ML-DFT-r2SCAN gives amorphous Al13B23Mn64 alloy (remark: a learned potential made the glass) a density of 5.45 g/cm³.

ML-r²SCAN+rVV10 predicts that a-Sn0.47Ga0.42Zn0.11O1.68 (remark: a learned potential made the glass) has a density of 6.07 g/cm³.

ML-r²SCAN+rVV10 predicts that a-Ta0.61Zr0.34Al0.05O2.28 (remark: a learned potential made the glass) has a density of 6.87 g/cm³.

ML-DFT-r2SCAN predicts that amorphous Mo82Ti8Nb10 (remark: a learned potential made the glass) has a density of 9.33 g/cm³.

ML-r²SCAN+rVV10 gives a-Ta0.51Sc0.49O2.01 (remark: a learned potential made the glass) a density of 6.40 g/cm³.

ML-r²SCAN+rVV10 gives a-Ga11Ge12S26Te51 (remark: a learned potential made the glass) a density of 4.76 g/cm³.

ML-r²SCAN+rVV10 gives In-Ge-O glass (cation ratio In:Ge = 94:6) (remark: a learned potential made the glass) a density of 6.77 g/cm³.

ML-r²SCAN+rVV10 predicts that amorphous Sb71As11Te12S6 (remark: a learned potential made the glass) has a density of 5.91 g/cm³.

ML-r²SCAN+rVV10 predicts that a-Si0.64B0.22Li0.14O1.68 (remark: a learned potential made the glass) has a density of 2.18 g/cm³.

ML-r²SCAN+rVV10 predicts that a-Ti0.61Ta0.26La0.13O2.065 (remark: a learned potential made the glass) has a density of 5.55 g/cm³.

ML-r²SCAN+rVV10 gives amorphous Si76La24 oxynitride with 31% N (remark: a learned potential made the glass) a density of 3.75 g/cm³.

ML-r²SCAN+rVV10 gives amorphous Ta80La14B6 oxynitride with 81% N (remark: a learned potential made the glass) a density of 8.81 g/cm³.

ML-r²SCAN+rVV10 gives a-Ge26Se33Te41 (remark: a learned potential made the glass) a density of 4.87 g/cm³.

ML-r²SCAN+rVV10 gives a-Hf0.89Si0.09Sr0.02O1.98 (remark: a learned potential made the glass) a density of 8.76 g/cm³.

ML-r²SCAN+rVV10 gives amorphous Ti61Co39 oxide (remark: a learned potential made the glass) a density of 4.41 g/cm³.

ML-r²SCAN+rVV10 predicts that amorphous Zn56Ge20Ga16Si8 oxide (remark: a learned potential made the glass) has a density of 4.90 g/cm³.